ML estimates (not calculations)

ML-r2SCAN+rVV10 with HSE06 band edges run on tetragonal GeO2(100) deposited on BaSe3(100) finished: valence-band offset (film minus the substrate) = -2.47 eV
ML-r2SCAN+rVV10 with HSE06 band edges run on Cu2O(110) deposited on rhombohedral Al2O3(11-23) finished: valence-band offset (film minus the substrate) = 2.52 eV
ML-r2SCAN+rVV10 with HSE06 band edges run on P4/mbm RbAlF4(100) on P2/c InTaO4(010) finished: valence-band offset (film minus the substrate) = -2.47 eV
ML-r2SCAN+rVV10 with HSE06 band edges run on MgF2(110) deposited on Li2O(111) finished: valence-band offset (film minus the substrate) = -5.45 eV
ML-r2SCAN+rVV10 with HSE06 band edges run on P63mc CdS(10-10) on Fm-3m CaF2(110) finished: valence-band offset (film minus the substrate) = 3.59 eV
ML-r2SCAN+rVV10 with HSE06 band edges run on BaSrTi2O6(100) [perovskite (110)] deposited on LaNbO4(010) finished: valence-band offset (film minus the substrate) = 0.68 eV
ML-r2SCAN+rVV10 with HSE06 band edges run on BaO(100) deposited on cubic CdS(110) finished: valence-band offset (film minus the substrate) = 0.14 eV
ML-r2SCAN+rVV10 with HSE06 band edges run on ZnGa2O4(111) deposited on Lu2O3(110) finished: valence-band offset (film minus the substrate) = -0.34 eV
ML-r2SCAN+rVV10 with HSE06 band edges run on KAgO(101) deposited on ZnSiO3(100) finished: valence-band offset (film minus the substrate) = 1.99 eV
ML-r2SCAN+rVV10 with HSE06 band edges run on Ge(111) deposited on FeAs2(101) finished: valence-band offset (film minus the substrate) = 0.52 eV
ML-r2SCAN+rVV10 with HSE06 band edges run on FeAs2(010) deposited on BeS(110) finished: valence-band offset (film minus the substrate) = 1.17 eV
ML-r2SCAN+rVV10 with HSE06 band edges run on InGaP2(001) [zincblende (100)] deposited on TaON(111) finished: valence-band offset (film minus the substrate) = 2.28 eV